## Sr3Hf3ZrCu9O20 [P3m1]
ML-DFT-r2SCAN results
modulus of rigidity: 49 GPa

## Ag-Au-Sr compound AgAuSr₂ [No. 225], (110)-oriented surface
ML-RPBE results
RPBE-calculated chlorine adsorption energy ΔE_Cl*: -2.37 eV

## Ba6IrO2 [C2/m]
ML-DFT-r2SCAN results
modulus of rigidity: 5.7 GPa

## InAsP (P fraction 0.8125)/In₀.₁₈₇₅Al₀.₀₆₂₅Ga₀.₇₅As₀.₈₇₅Sb₀.₁₂₅ heterostructure on GaAs(001)
ML-HSE06 + SOC results
remark: this method failed a lab check
valence band step from In₀.₁₈₇₅Al₀.₀₆₂₅Ga₀.₇₅As₀.₈₇₅Sb₀.₁₂₅ to InAs₀.₁₈₇₅P₀.₈₁₂₅: -0.40 eV

## bilayer V₂Te₂O₇F₂
ML-r2SCAN+rVV10 results
remark: this method failed a lab check
work of separation W_sep: 0.795 J m⁻²

## amorphous BTaO4 on InGaAs2
ML-r2SCAN with hybrid band edges results
remark: a learned potential made the glass; this method failed a lab check
conduction band step from InGaAs₂ to BTaO₄: 2.31 eV

## cubic AuZn(110) on cubic NaF(100)
ML-r2SCAN+rVV10 results
remark: this method failed a lab check
W_sep: 0.39 J m⁻²

## tetragonal Ba₂HfS₄(001)/cubic InP(100) heterojunction, coincidence cell 2
ML-r2SCAN+rVV10 with HSE06 band edges results
valence band step from InP to Ba₂HfS₄: -1.29 eV

## Nb [No. 229], dilute-limit Pt incorporation
ML-DFT-r2SCAN results
enthalpy of dissolution of the solute from its elemental form: -1.91 eV

## Hf4AlGe [P42/mnm]
ML-DFT-PBEsol results
room-temperature resistivity: 63 μΩ·cm

## Ge₃La₅Se₁₅Si₂ [No. 33]
ML-DFT-r2SCAN results
estimated energy band gap: 0.54 eV

## AsCo₁₆Ge₁₅ [No. 146]
ML-DFT-r2SCAN results
modulus of rigidity: 88 GPa